Rough figures, taken from calculations and perturbed at random

Crystal	Space group	System	Functional	Migration barrier (in all three dimensions) [eV]
HfO2	P21/c	Ag migration by the interstitial mechanism, monoclinic, charge +1	approximate DFT-HSE06	2.19